- Ni5Au3(112) surface [I4/mcm, No. 140]: ML-r²SCAN E_surf 1.42 J m⁻²
- Hf5GeN6 [P-3m1], (10-10) surface: an ML model of the study of adsorption in HSE06 (starting from r2SCAN's structures) CO adsorption energy (HSE06) -1.21 eV
- Ag3NbTe2Se2 [Cmm2]: ML-r2SCAN+rVV10 (remark: without LO-TO splitting) ω_max(Γ) 274 1/cm
- amorphous Ga37Si6Te57: ML-r2SCAN+rVV10 (remark: a learned potential made the glass) Young's modulus 30.4 GPa
- Cd2P2Se7 [C2]: ML-r²SCAN static dielectric constant 10.4
- LiAgHgGeS4 [Pc], (110) surface: ML-r2SCAN+rVV10 E_surf 0.41 J m⁻²
- Zr3Zn3In13Ag3Sn2 [Pm, No. 6]: ML-PBEsol predicted bandgap 0.00 eV
- amorphous P-doped HfO2 (24 cation % P): ML-r²SCAN (remark: a learned potential made the glass) low-frequency dielectric constant 13.4
- LiAlGe [F-43m, No. 216], aluminum-on-germanium antisite defect (AlGe), at the chemical potential limit most favorable to the defect: ML-r2SCAN with HSE06 band edges (remark: further charges may be stable) defect formation energy with E_F halfway between the VBM and CBM 0.48 eV
- GaAs0.625P0.375/Al0.125Ga0.875As on AlP0.8125Sb0.1875(001): ML-HSE06 + spin-orbit coupling (remark: this method failed a lab check) conduction band lineup (Al0.125Ga0.875As measured from GaAs0.625P0.375) -0.14 eV
- amorphous gallium-antimony-sulfur (14 at.% Ga, 34 at.% Sb and 52 at.% S): ML-r2SCAN+rVV10 (remark: a learned potential made the glass) energy of formation ΔE_f -0.33 eV per atom
- CuInTe2(001) with an AcOBr(001) overlayer: ML-r2SCAN+rVV10 with HSE06 band edges valence band lineup (AcOBr measured from CuInTe2) -1.78 eV
- Zr5Mo3PtN6 [I-4m2, No. 119]: ML-r2SCAN, from the Fermi surface average Drude plasma frequency 4.00 eV
- P2Ir3PtRh(110) surface [P2_1, No. 4]: ML-RPBE E_ad of H using RPBE -0.44 eV
- AgPtO2 [P2/m, No. 10], hydrogen in an interstitial position (H(i)): ML-DD-RSH-CAM (remark: further charges may be stable) charge-state transition level (-/0) referenced to the VBM 2.01 eV
- largely disordered Ca3Pt/a-ZrO2 gate stack, interfacial oxygen 7 nm⁻²: ML-r²SCAN (remark: a learned potential made the glass) unrelaxed work of adhesion 3.28 J m⁻²
- CsMg4As3 [P4/mmm, No. 123]: ML-r2SCAN+rVV10 compression modulus 31.8 GPa
- Mn2PtRh [P-3m1, No. 164], Pt and Mn on each other's sites, charge: 0: ML-r²SCAN E_f (close antisite pair) 0.83 eV
- CaB6(111) surface [Pm-3m, No. 221]: an ML model of the study of adsorption in HSE06 (starting from r2SCAN+rVV10's structures) CO adsorption energy (HSE06) -1.42 eV
- Rb3W2F9(10-10) surface [P6_3/mmc, No. 194], from the bulk band edges: ML-HSE06 E_vac − E_VBM 4.16 eV
- HfSc3Te4 [Pm-3m], (110) surface: ML-r²SCAN workfunction 3.32 eV
- amorphous W92B8 oxynitride with 38% N: ML-r2SCAN with HSE06's shift (remark: a learned potential made the glass; this method failed a lab check) predicted optical band gap (Tauc) 3.06 eV
- tetragonal ZrO2(101) covered by Ta2N(0001): ML-r2SCAN+rVV10 with HSE06 band edges (remark: this method failed a lab check) n-SBH 1.39 eV
- DyCo2Ge2 [I4/mmm, No. 139]: ML-r²SCAN (remark: 4f levels left out) predicted bandgap 0.00 eV
- V10Cr8Bi3W17Au3 [P2, No. 3]: ML-PBEsol compression modulus 200 GPa
- CaZrO3–Ba0.5Pb0.5SnO3 heterointerface, coherently strained to (001)-oriented K0.5Ag0.5NbO3: an ML model of a dielectric-dependent hybrid + spin-orbit coupling (remark: this method failed a lab check) conduction band lineup (Ba0.5Pb0.5SnO3 measured from CaZrO3) -2.52 eV
- La2CoIr3P4 [P-4m2, No. 115]: ML-r²SCAN compression modulus 168 GPa
- Sr2Pd3CuAs4 [P-4m2, No. 115]: ML-r²SCAN Drude plasma frequency 3.96 eV
- a-Si20.4Al9.8Sr9O53.5N7.3: ML-HSE06 (remark: a learned potential made the glass) predicted electronic band gap taking tail states into account 4.65 eV
- Nb3Al2C(100)/cubic Sn(111) interface: ML-r2SCAN+rVV10 (remark: this method failed a lab check) work of separation 2.39 J m⁻²
- Fm-3m NaF(100) on I41/a HfGeO4(001): ML-r2SCAN+rVV10 (remark: this method failed a lab check) work of separation 0.56 J m⁻²
- Tb3Co3B14Os2 [P-62m]: ML-r²SCAN Drude plasma frequency 2.21 eV